Surrogate-model predictions

Crystal & Space group & Case & Method & Result \\
\hline
GaSb & - & S_int, q = -2, zinc-blende & estimated r2SCAN & migration barrier 1.2 eV \\
wurtzite ZnO & - & mobile interstitial Ti carrying total charge +1 & ML-predicted r2SCAN & long-range migration barrier 1.03 eV \\
3C-SiC & - & 0 state of W atom at an interstitial site & ML-estimated r2SCAN & diffusion barrier 2.02 eV \\
AlN & P63mc & migration of interstitial Mn, wurtzite, charge +1 & ML-predicted r2SCAN & diffusion barrier 2.65 eV \\
ZnTe & F-43m & Si_Zn with a neighbouring V_Zn [-2], zinc-blende & ML-HSE06 & energy barrier for diffusion (excluding formation) 1.73 eV \\
CdTe & F-43m & +1 state of vacancy-assisted S on Te sites (with V_Te), zinc-blende & estimated r2SCAN & diffusion barrier 1.4 eV \\
In2O3 & - & diffusing Ti interstitials in the +2 charge state, bixbyite & surrogate r2SCAN & migration barrier 1.53 eV \\
HfO2 & Pca21 & Be_Hf–V_Hf pair, q = -6, polar orthorhombic & ML-r2SCAN & migration enthalpy 1.91 eV \\
bixbyite Sc2O3 & - & +1 state of the interstitial Bi atom & ML-predicted HSE06 & diffusion barrier 1.41 eV \\
BeO & P63mc & interstitial Zr in the +2 charge state, wurtzite & ML-estimated HSE06 & migration barrier 1.72 eV \\
CaF2 & Fm-3m & Mo_Ca + V_Ca complex in the -2 charge state, fluorite-type & estimated r2SCAN & activation energy for migration 2.3 eV \\
MgO & Fm-3m & +1 state of interstitially diffusing Na, rock-salt & surrogate r2SCAN & migration energy 1.18 eV \\
zinc-blende BAs & - & Ge_B-V_B pair carrying total charge 0 & ML-predicted r2SCAN & migration barrier 3.84 eV \\
InP (indium monophosphide) & - & vanadium interstitial migration, net charge +4 & ML-r2SCAN meta-GGA & migration barrier 1.93 eV \\
zinc-blende ZnS & - & Ge interstitial, q = -2 & surrogate HSE06 & kinetic barrier to long-range diffusion 1.09 eV \\
SrTiO3 & I4/mcm & F hopping via vacancies, tetragonal, on O's site, paired with a vacancy of O, charge +3 & surrogate HSE06 & diffusion barrier 0.68 eV \\
GaN & P63mc & interstitial Cd, q = 0, wurtzite & estimated r2SCAN & diffusion barrier 0.85 eV \\
ZnSe & F-43m & Te migration by the interstitial mechanism, zinc-blende, charge -2 & estimated r2SCAN & hopping barrier for long-range diffusion 0.99 eV \\
Au & - & F_Au + V_Au complex, fcc & ML-predicted r2SCAN & kinetic barrier to long-range diffusion 0.44 eV \\
Y2O3 & - & Ti interstitial in the +3 charge state, bixbyite & ML-estimated r2SCAN & long-range migration barrier 1.99 eV \\
ZrO2 & - & Ni_int(+1), tetragonal & ML-estimated r2SCAN & migration barrier 1.13 eV \\
LiTaO3 & R3c & migration of interstitial rhenium, rhombohedral, charge +3 & ML-HSE06 & migration enthalpy 2.25 eV \\
C & Fd-3m & migration of interstitial Cr, diamond-cubic, charge +1 & ML-predicted r2SCAN & hopping barrier for long-range diffusion 2.01 eV \\
SiGe & F-43m & Ta on interstitial sites in the +2 charge state, ordered zinc-blende & estimated r2SCAN & migration barrier 2.12 eV \\
TiO2 & - & 0 state of Zn_int, rutile & ML-r2SCAN & activation energy for migration 0.69 eV \\
NiSi2 & Fm-3m & W_Ni–V_Ni pair, fluorite-type & surrogate r2SCAN & kinetic barrier to long-range diffusion 3.21 eV \\
Y3Al5O12 & Ia-3d & migration of interstitial I, garnet, charge -1 & ML-estimated r2SCAN & migration enthalpy 1.12 eV \\
Si2N2O & Cmc21 & Cr migration by the interstitial mechanism, orthorhombic, charge 0 & ML-estimated HSE06 & hopping barrier for long-range diffusion 0.29 eV \\
β-Si3N4 & - & Cr in interstitial configuration in charge state 0 & ML-predicted r2SCAN & rate-limiting migration barrier 0.52 eV \\
rhombohedral YOF & - & Hf substituting Y and migrating via a Y vacancy carrying total charge -2 & estimated HSE06 & migration barrier 3.3 eV \\
bulk hexagonal BN & - & I_N + V_N complex in charge state -1 & estimated r2SCAN & migration barrier 5.63 eV \\
cubic GaAs & F-43m, No. 216 & vanadium interstitial migration, zinc-blende, charge state +1 & ML-predicted r2SCAN & migration barrier 0.95 eV \\